crystal & space group & method & electron effective mass m* [mₑ] \\
\hline
Cs₂F₄Pb & I4/mmm & ML-r2SCAN & 0.60 \\
As₄Ba₃MnO₁₅ & P2₁/m & ML-r2SCAN+U & 3.5 \\
CuF₆Ir & R-3 & ML-r2SCAN & 5.4 \\
NaCoCrSe3 & P21/m & ML-r2SCAN & 3.4 \\
Ba3Sc4H15N9 & C2221 & ML-r2SCAN & 1.60 \\
Br₆K₂V & C2/m & ML-r2SCAN+U+rVV10 & 2.06 \\
Ca₂O₅Sc₂ & Pbam & ML-r2SCAN & 1.28 \\
CsO₂Rh & R3m & ML-r2SCAN & 1.25 \\